Surrogate-model predictions

NdZn(110) [Pm-3m]/FeNi<sub>3</sub>(110) [Pm-3m] | ML-r2SCAN+rVV10 | work of separation (WoS): 3.7 J m-2
Ce(001)/Ca-terminated CaTiO<sub>3</sub>(010) | ML-r2SCAN+rVV10 (remark: this method failed a lab check: a work of adhesion's change between two substrates) | interfacial cleavage energy: 1.3 J m-2
PrH<sub>2</sub>(110) [Fm-3m]/LaRu<sub>2</sub>(110) [Fd-3m] | ML-r2SCAN+rVV10 | work of separation (WoS): 2.6 J m-2
CaAg(111) [Cmcm]/LaP(100) [Fm-3m] | ML-r2SCAN+rVV10 (remark: this method failed a lab check: work of separation) | work of separation (WoS): 1.1 J m-2
C2/m Hf2Te(100) on P3221 SiO2(10-10) | ML-r2SCAN+rVV10 (remark: this method failed a lab check: work of separation) | work of separation (WoS): 2.2 J m-2
Im-3m Mo(111) on I4/mcm KInTe2(100) | ML-r2SCAN+rVV10 (remark: this method failed a lab check: work of separation) | work of separation (WoS): 2 J m-2
Ru(0001) [P6<sub>3</sub>/mmc]/Mn<sub>2</sub>Au(001) [I4/mmm] | ML-r2SCAN+rVV10 | work of separation (WoS): 4.1 J m-2
ZrMo<sub>2</sub>(100) [Fd-3m]/Rh<sub>2</sub>O<sub>3</sub>(100) [Pbcn] | ML-r2SCAN+rVV10 (remark: this method failed a lab check: work of separation) | work of separation (WoS): 5 J m-2
InI(010) [Cmcm]/InSb(110) [F-43m] | ML-r2SCAN+rVV10 | work of separation (WoS): 0.3 J m-2
CuZn(110)/MgTiO<sub>3</sub>(0001) | ML-r2SCAN+rVV10 (remark: this method failed a lab check: a work of adhesion's change between two substrates) | interfacial cleavage energy: 0.8 J m-2
TiO(201) [C2/m]/PtIn<sub>2</sub>(111) [Fm-3m] | ML-r2SCAN+rVV10 | work of separation (WoS): 1.9 J m-2
Pnma Cr3C2(001) on Pnma Sr2Sn(001) | ML-r2SCAN+rVV10 (remark: this method failed a lab check: work of separation) | work of separation (WoS): 2 J m-2
YB<sub>6</sub>(110) [Pm-3m]/Nb<sub>5</sub>Se<sub>4</sub>(110) [I4/m] | ML-r2SCAN+rVV10 | work of separation (WoS): 1.3 J m-2
Rb<sub>2</sub>CaH<sub>4</sub>(001) [I4/mmm]/RbF(100) [Fm-3m] | ML-r2SCAN+rVV10 | work of separation (WoS): 0.2 J m-2
ZrB<sub>2</sub>(11-20) [P6/mmm]/YBO<sub>3</sub>(100) [Cmcm] | ML-r2SCAN+rVV10 (remark: this method failed a lab check: work of separation) | work of separation (WoS): 1.8 J m-2
FePd(001) [P4/mmm]/SrN<sub>6</sub>(001) [Fddd] | ML-r2SCAN+rVV10 (remark: this method failed a lab check: work of separation) | work of separation (WoS): 2 J m-2
Ni<sub>3</sub>Ge(100) [Pm-3m]/BaSnO<sub>3</sub>(100) [Pm-3m] | ML-r2SCAN+rVV10 (remark: this method failed a lab check: work of separation) | work of separation (WoS): 2.7 J m-2
W(100) [Im-3m]/CsPbCl<sub>3</sub>(100) [Pm-3m] | ML-r2SCAN+rVV10 (remark: this method failed a lab check: work of separation) | work of separation (WoS): 1.6 J m-2
Ti<sub>2</sub>AlC(0001) [P6<sub>3</sub>/mmc]/Ca<sub>2</sub>Pt<sub>3</sub>O<sub>8</sub>(0001) [R-3m] | ML-r2SCAN+rVV10 (remark: this method failed a lab check: work of separation) | work of separation (WoS): 7 J m-2
Cu<sub>3</sub>Al(100) [Pmmn]/MgPd(111) [Pm-3m] | ML-r2SCAN+rVV10 | work of separation (WoS): 2.8 J m-2
ZrO<sub>2</sub>(110) [P2<sub>1</sub>/c]/ZrS<sub>2</sub>(0001) [P-3m1] | ML-r2SCAN+rVV10 | work of separation (WoS): 0.5 J m-2
Ag(111) [Fm-3m]/CaIn<sub>2</sub>P<sub>2</sub>(0001) [P6<sub>3</sub>/mmc] | ML-r2SCAN+rVV10 (remark: this method failed a lab check: work of separation) | work of separation (WoS): 2 J m-2
MgB<sub>2</sub>(10-11) [P6/mmm]/TcP<sub>3</sub>(100) [Pnma] | ML-r2SCAN+rVV10 (remark: this method failed a lab check: work of separation) | work of separation (WoS): 2.1 J m-2
Cu(110) [Fm-3m]/AlGaAs<sub>2</sub>(100) [P-4m2] [zincblende (110)] | ML-r2SCAN+rVV10 (remark: this method failed a lab check: work of separation) | work of separation (WoS): 1.7 J m-2